According to ML-HSE06, barium yttrium gold telluride (BaYAuTe₃) in No. 63 has an estimated band gap of 1.20 eV.
At the ML-HSE06 level, sodium beryllium aluminum phosphide (NaBeAl₂P₃) in No. 40 shows an estimated band gap of 1.78 eV.
According to ML-evGW0, ordered Si₀.₅Ge₀.₅Pt₃O₈ in No. 128 has an estimated band gap of 1.92 eV.
At the ML-HSE06 level, PbCaTeO6 in P42nm shows an estimated band gap of 2.05 eV.
At the ML-DD-r²SCANH with spin-orbit coupling level, Pb2HgSe3 in Cc shows an estimated band gap of 1.00 eV.
According to ML-DD-RSH-CAM with spin-orbit coupling, HfO₁₂SnW₂Y₂ in No. 15 has an estimated band gap of 3.39 eV.
At the ML-HSE06 level, Co₃Fe₃Mo₆NPd in No. 227 shows an estimated band gap of 0.00 eV.
According to ML-DD-r²SCANH with spin-orbit coupling, RbLaMgSe3 in Cmcm has an estimated band gap of 4.10 eV.
According to ML-HSE06, Bi6SiTe10 in R-3m has an estimated band gap of 0.79 eV.
At the ML-HSE06 level, intermetallic YHfAu₆ in No. 157 shows an estimated band gap of 0.00 eV.
At the ML-HSE06 level, MgSc4ZrN6 in C2/m shows an estimated band gap of 1.18 eV.
At the ML-HSE06 level, lithium vanadium sulfide (LiVS₂) in No. 194 shows an estimated band gap of 1.33 eV.
According to ML-HSE06, BaF₁₄H₂N₂ in No. 144 has an estimated band gap of 5.54 eV.
At the ML-HSE06 level, calcium copper cobalt phosphide (Ca₃Cu₂Co₂P₄) in No. 164 shows an estimated band gap of 0.00 eV.
According to ML-HSE06, SrLaBiO in P4/nmm has an estimated band gap of 0.38 eV.
According to ML-HSE06, CaS₅Si₂ in No. 79 has an estimated band gap of 3.91 eV.
At the ML-GW (G0W0@r²SCAN) level, ordered Ga₀.₂Al₀.₈As in No. 82 shows an estimated band gap of 2.46 eV.
According to ML-HSE06, SrHI in P4/nmm has an estimated band gap of 4.20 eV.
At the ML-HSE06 level, iron gold oxide (FeAuO₂) in No. 51 shows an estimated band gap of 1.30 eV.
According to ML-HSE06, Li₆O₂₆S₆Sr₄ in No. 143 has an estimated band gap of 5.17 eV.
At the ML-HSE06 level, columbite CaNb₂O₆ shows an estimated band gap of 5.46 eV.
At the ML-HSE06 level, magnesium lanthanum indium oxide (Mg₄La₅In₃O₁₆) in No. 1 shows an estimated band gap of 5.00 eV.
At the ML-G0W0 with spin-orbit coupling level, Li₂PbS₂Se₂Si in No. 5 shows an estimated band gap of 2.61 eV.
According to ML-HSE06, barium calcium ruthenium oxide (Ba₃CaRuO₆) in No. 167 has an estimated band gap of 1.84 eV.
According to ML-HSE06, C₆H₁₆I₂N₂Pt in No. 15 has an estimated band gap of 3.35 eV.
At the ML-HSE06 level, cesium potassium titanium oxide (Cs₄K₂Ti₂O₇) in No. 14 shows an estimated band gap of 5.02 eV.
According to ML-HSE06, strontium magnesium phosphide (Sr₈MgP₆) in No. 148 has an estimated band gap of 1.51 eV.
According to ML-HSE06, Ag₅S₆Sb in No. 12 has an estimated band gap of 0.00 eV.
At the ML-HSE06 with spin-orbit coupling level, Mg6Bi3As in Ia-3 shows an estimated band gap of 0.71 eV.
At the ML-HSE06 level, Ag₆BrF₃Mo₂O₇ in No. 156 shows an estimated band gap of 2.82 eV.
According to ML-HSE06+D3, CeClSe in No. 61 has an estimated band gap of 3.05 eV.
According to ML-HSE06, Ga₃Ge₃Li₆S₄Se₄Ta₂ in No. 215 has an estimated band gap of 0.06 eV.